ZrCoPtGa in F-43m | ML-r²SCAN | intraband plasma frequency: 2.37 eV
AlMn2MgBaF11 in Cm | ML-r2SCAN+U and HSE06 | total (electronic + ionic) dielectric constant: 10.8
amorphous Sb76Sc12Mg6Al6 oxynitride with 36% N | an ML model of a learned potential | density ρ: 5.00 g/cc
Ga2Cu3Ni4 in P-3m1, Ni diffusion via vacancies, path: the easiest | ML-r2SCAN on a learned potential's paths | activation energy for migration: 1.04 eV
U7PuLi16S24 in C2/m | ML-HSE | predicted energy band gap: 1.78 eV
PtSrBa6 in C2/m | ML-r²SCAN | G-modulus: 6.1 GPa
WCr4Sc5 in P4/mmm | ML-r²SCAN | intraband plasma frequency: 3.00 eV
Mg2OSe in R3m, O_Mg | ML-DD-RSH-CAM (remark: further charges may be stable) | donor level (+1/0) above Ev: 1.18 eV
HfNa2I6 (11-29) surface in R-3 | ML-r2SCAN+D4 | surface energy per unit area: 0.14 J m⁻²
Hf3GeO8 in P-43m, I_O, under the most favorable growth conditions for the defect | ML-r2SCAN with HSE06 band edges (remark: further charges may be stable) | midgap formation energy: 5.05 eV
GaSr2SiP in P2_1/m, Si_P, under the most favorable growth conditions for the defect | ML-r2SCAN+rVV10 with HSE06 band edges (remark: further charges may be stable) | midgap formation energy: 1.05 eV
perovskite RhPrO3 | ML-HSE | high-frequency dielectric constant ε∞: 6.77
InFeNi2 in Amm2 | ML-r²SCAN | predicted energy band gap: 0.00 eV
a-Te-Sb-Se (24 at.% Sb and 22 at.% Se, balance Te) | ML-r2SCAN+rVV10 (remark: a learned potential made the glass) | formation energy E_f: -0.01 eV per atom
ZnMg3O4 in P-43m, N_O | ML-r2SCAN with HSE06 band edges (remark: further charges may be stable) | acceptor level (0/-1) above Ev: 2.90 eV
FeSrF4 in Cmc2_1, neutral V_F, F-rich chemical potentials | ML-r2SCAN+U | ΔEf: 5.93 eV
a-TeON (38.6 at.% Te, 30.1 at.% O and 31.3 at.% N) | ML-r2SCAN with HSE06's shift (remark: a learned potential made the glass; this method failed a lab check) | predicted band gap energy by the Tauc method: 2.38 eV
a-SiMgBON (27.3 at.% Si, 9.7 at.% Mg, 5 at.% B, 30.1 at.% O and 27.8 at.% N) | ML-r²SCAN (remark: a learned potential made the glass) | ε(0): 7.41
Y6Sr4O12S (2 1 1) surface in I-43m | ML-r²SCAN | ionization potential (IP): 3.59 eV
SrTeSe2 in Pm, Sb on Se's site, in the growth that favours it most | ML-r2SCAN+rVV10 with HSE06 band edges (remark: further charges may be stable) | midgap formation energy: 1.48 eV
Si3N4(10-10) [P6_3/m]/As2Te3(001) [C2/m] | ML-r2SCAN+rVV10 with HSE06 band edges | hole barrier from Si3N4 into As2Te3: -1.73 eV
Rh3RuSn6Ag2Sc4Sr4 in P-6m2 | ML-r²SCAN | predicted energy band gap: 0.00 eV
AlCr2TiC2 in P6_3/mmc, Cr and Ti on each other's sites, charge: 0 | ML-r²SCAN | antisite pair formation energy (nearby sites): 1.23 eV
Ni3S2(10-11) [R32]/AgCuS(110) [Cmcm] junction, coincidence cell 2 | ML-r2SCAN+rVV10 (remark: this method failed a lab check) | work of separation per unit area: 0.96 J m⁻²